Estimated by a model fitted to DFT

With estimated r2SCAN+rVV10, we obtain for Pnma platinum monogermanide (101)/I4/mcm thallium indium ditelluride (110) (remark: this method failed a lab check: work of separation) a W_sep of 1.12 J m⁻².
Calculations on Pnma calcium titanate (100)/Cc gallium(III) selenide (010) with estimated r2SCAN+rVV10 yield a W_sep of 1.04 J m⁻².
Calculations on Pm-3m rubidium germanium iodide (110)/R-3m Ba3Nb2O8(01-12) with estimated r2SCAN+rVV10 yield a W_sep of 0.55 J m⁻².
Calculations on Pnma SrNbO3(100)/Pm-3m ScPd3(110) with estimated r2SCAN+rVV10 yield a W_sep of 2.82 J m⁻².
Calculations on P63/mmc manganese bismuth (10-10)/Fm-3m lanthanum monoselenide (100) with estimated r2SCAN+rVV10 yield a W_sep of 0.99 J m⁻².
With estimated r2SCAN+rVV10, we obtain for I4/mcm Fe2B(211) on P6/mmm YSi2(10-11) a W_sep of 2.73 J m⁻².
With estimated r2SCAN+rVV10, we obtain for Pbam Ru5Si3(100)/Pnma SrCaGe(001) (remark: this method failed a lab check: work of separation) a W_sep of 2.39 J m⁻².
Calculations on I-42m copper zinc germanium sulfide (110)/P-3m1 BaMg2As2(0001) with estimated r2SCAN+rVV10 yield a W_sep of 0.79 J m⁻².
With estimated r2SCAN+rVV10, we obtain for Fm-3m thorium(100)/Pbam Ti9Se2(010) a W_sep of 2.54 J m⁻².
Calculations on P21/m hafnium tritelluride (001)/Fm-3m sodium chloride (100) with estimated r2SCAN+rVV10 (remark: this method failed a lab check: work of separation) yield a W_sep of 0.25 J m⁻².
Calculations on Fm-3m Co2MnSn(100) on Pnma TiB(001) with estimated r2SCAN+rVV10 yield a W_sep of 5.27 J m⁻².
Calculations on Fm-3m holmium arsenide (100)/I4/m Nb5Te4(110) with estimated r2SCAN+rVV10 yield a W_sep of 0.72 J m⁻².
Calculations on Pmn21 copper zinc silicon sulfide (010)/R-3m KYS2(10-14) with estimated r2SCAN+rVV10 yield a W_sep of 0.45 J m⁻².
With estimated r2SCAN+rVV10, we obtain for Pm-3m ZrIr3(111)/Fddd titanium disilicide (010) a W_sep of 4.54 J m⁻².
Calculations on I41md niobium arsenide (001)/Fm-3m holmium monosulfide (100) with estimated r2SCAN+rVV10 yield a W_sep of 2.33 J m⁻².
Calculations on C2/m barium bismuthate (111)/Pm-3m Na3OCl(110) with estimated r2SCAN+rVV10 yield a W_sep of 1.02 J m⁻².
Calculations on Pm-3m TmIn3(110) on P63/mmc Zr2N2S(0001) with estimated r2SCAN+rVV10 (remark: this method failed a lab check: work of separation) yield a W_sep of 1.41 J m⁻².
Calculations on Cmcm hafnium disilicide (010)/Pnma dinickel germanide (001) with estimated r2SCAN+rVV10 yield a W_sep of 4.37 J m⁻².
Calculations on Pm-3m VTc(100) on Fm-3m HoS(100) with estimated r2SCAN+rVV10 yield a W_sep of 2.6 J m⁻².
Calculations on Pmmn Cu3Al(100)/P63/mmc indium monoselenide (0001) with estimated r2SCAN+rVV10 (remark: this method failed a lab check: work of separation) yield a W_sep of 0.52 J m⁻².
With estimated r2SCAN+rVV10, we obtain for P4/mcc tantalum tetratelluride (100)/Pm-3m Ca3SnO(110) (remark: this method failed a lab check: work of separation) a W_sep of 1.1 J m⁻².
With estimated r2SCAN+rVV10, we obtain for I4/mmm Ca4P2O(001)/Fm-3m zirconia(111) a W_sep of 0.82 J m⁻².
Calculations on Fm-3m aluminum(111)/Pnma barium bromide (001) with estimated r2SCAN+rVV10 (remark: this method failed a lab check: work of separation) yield a W_sep of 0.35 J m⁻².
Calculations on Cmcm zirconium disilicide (001)/Pm-3m PaIr3(100) with estimated r2SCAN+rVV10 yield a W_sep of 4.77 J m⁻².